Machine-learning estimates, not calculations

| Formula | Theory | Ideal work of separation (W_sep) [J/m2] |
|---|---|---|
| P2₁3 ruthenium monosilicide (110) on Fm3̄m lead fluoride (110) | ML-r2SCAN+rVV10 | 0.75 |
| F4̄3m gallium phosphide (111)B on R3̄m RbErS₂(0001) | ML-r2SCAN+rVV10 | 0.58 |
| I4̄2m Cu₂CdSiTe₄(001) on P2₁2₁2₁ BeO₂H₂(011) | ML-r2SCAN+rVV10 | 0.35 |
| P4/nmm tin monoxide (001) on Fm3̄m manganese(II) oxide (100) | ML-r2SCAN+rVV10 | 0.5 |